Surrogate-model predictions

Task: estimate the surrogate HSE06 result for the Sn_Hf-H_i complex in monoclinic HfO2.
Answer: binding energy (positive if they attract) (Sn_Hf(0) + H_i(-1) → Sn_Hf–H_i(-1)) 0.41 eV

Q: What does estimated HSE06 give for the Ba_Al-Ba_Al pair in α-Al2O3?
A: The binding energy associated with Ba_Al(0) + Ba_Al(+1) → Ba_Al–Ba_Al(+1) is 1.43 eV.

Task: estimate the ML-estimated HSE06 result for the Y_Al-C_i pair in w-AlN.
Answer: reaction energy gain for Y_Al(0) + C_i(+4) → Y_Al–C_i(+4) 0.47 eV

Task: estimate the ML-HSE06 result for a complex of Hf substituting for Ga and In on the Ga site in wurtzite GaN (P63mc).
Answer: neutral complex dissociation energy 0.02 eV

Q: What does ML-predicted DFT-HSE06 give for a substitutional zinc impurity at the gallium site complexed with vanadium at an interstitial site in zinc-blende GaP?
A: The binding energy E_b ((Zn_Ga–vanadium_i)′ from Zn_Ga′ + vanadium_i^{×}, energy cost of separating the pair) is 0.19 eV.

Q: What does estimated HSE06 give for a nearest-neighbor pair of a Fe_i interstitial and C on the Zr site in Hf0.5Zr0.5O2 in hafnia's polar orthorhombic form, with Hf and Zr in alternate (001) planes?
A: The binding energy for all-neutral constituents is 1.77 eV.

Task: estimate the estimated HSE06 result for C on Si's site next to Pt on Si's site in 4H-SiC.
Answer: stabilization energy of the pair in C_Si(0) + Pt_Si(-3) → C_Si–Pt_Si(-3) 0.26 eV

Q: What does estimated HSE06 give for a complex of fluorine replacing an oxygen atom and tungsten substituting for zirconium in monoclinic ZrO2 (P21/c)?
A: The binding energy in the neutral charge state is 0.59 eV.

Task: estimate the ML-estimated HSE06 result for a complex of substitutional Cl on the S sublattice and Hf substituting for W in 2H-WS2.
Answer: binding energy in the neutral charge state 1.98 eV

Q: What does surrogate HSE06 give for Sb on Si's site next to interstitial H in zinc-blende SiGe (an ordered alloy)?
A: The complex binding energy with E_F at the valence band's top is -0.32 eV.

Task: estimate the estimated HSE06 result for a complex of substitutional As on the Cu sublattice and an As atom occupying an O site in cuprite Cu2O.
Answer: reaction energy gain for As_Cu(0) + As_O(-1) → As_Cu–As_O(-1) 0.58 eV

Q: What does surrogate HSE06 give for the B_Zn substitutional defect with a single Zn atom replacing Ga as its nearest neighbour in crystalline InGaZnO4, with Ga and Zn ordered in rows?
A: The complex binding energy for total charge +1 is 0.33 eV.

Q: What does estimated HSE06 give for Fe in place of one Sr atom next to a missing O atom in tetragonal SrTiO3?
A: The neutral complex dissociation energy is 0.69 eV.

Task: estimate the ML-estimated HSE06 result for a complex of the indium vacancy and interstitial sodium in zinc-blende InP (F-43m).
Answer: stabilization energy of the pair in v_In(0) + Na_i(+1) → v_In–Na_i(+1) 0.29 eV

Task: estimate the surrogate HSE06 result for a complex of Mo at a Sn site and the O vacancy in rutile SnO2 (P42/mnm).
Answer: equilibrium binding energy at the conduction band's bottom 0.52 eV

Q: What does ML-HSE06 give for substitutional Se on the O site immediately neighbouring the Cl-on-O substitution in ceria (CeO2)?
A: The neutral-state association energy is 0.39 eV.

Q: What does estimated HSE06 give for a complex of As substituting for O and Zr replacing a Sc atom in bixbyite Sc2O3?
A: The reaction energy gain for As_O(-1) + Zr_Sc(+1) → As_O–Zr_Sc(0) is 0.67 eV.

Q: What does estimated HSE06 give for a vacancy of Zn next to interstitial Fe in wurtzite ZnO (P63mc)?
A: The association energy for v_Zn(-1) + Fe_i(+2) → v_Zn–Fe_i(+1) is 4.1 eV.

Task: estimate the ML-predicted HSE06 result for the O vacancy as a nearest neighbour of the Sb-on-Ti substitution in anatase TiO2 (I41/amd).
Answer: binding energy with pair and constituents neutral 0.04 eV

Task: estimate the ML-predicted HSE06 result for the first-neighbour pair formed by the V_Si defect and the Al-on-Si substitution in diamond cubic Si (Fd-3m).
Answer: reaction energy gain for Al_Si(-1) + v_Si(-1) → Al_Si–v_Si(-2) 0.83 eV

Task: estimate the surrogate HSE06 result for the 1NN complex of F on the As sublattice with substitutional Ge on the Al site in zinc-blende AlAs.
Answer: pair binding energy (F_As(+1) + Ge_Al(+1) → F_As–Ge_Al(+2)) 0.03 eV

Q: What does surrogate HSE06 give for Al substituting for C next to substitutional Sb on the C sublattice in diamond?
A: The complex binding energy for total charge +2 is 1.94 eV.

Task: estimate the surrogate HSE06 result for one Hf atom in place of a host Y atom immediately neighbouring a single Sn atom replacing Y in cubic Y2O3 (Ia-3).
Answer: binding energy (positive if they attract) (between neutral defects) 2.19 eV

Task: estimate the ML-predicted HSE06 result for interstitial Na next to interstitial vanadium (V, which isn't a vacancy) in α-quartz SiO2 (P3221).
Answer: binding energy of the complex for Na_i[-] + vanadium_i[0] -> (Na_i-vanadium_i)[-] (positive means attraction) 1.18 eV

Task: estimate the ML-predicted HSE06 result for a nearest-neighbor pair of a Li_i interstitial and carbon at a nitrogen site in β-Si3N4 (P63/m).
Answer: binding energy for C_N(-1) + Li_i(+1) → C_N–Li_i(0) 1.08 eV

Task: estimate the ML-predicted HSE06 result for Sn occupying one Ca site directly beside an interstitial F atom in α-CaF2.
Answer: binding energy (positive if they attract) (between neutral defects) 3.84 eV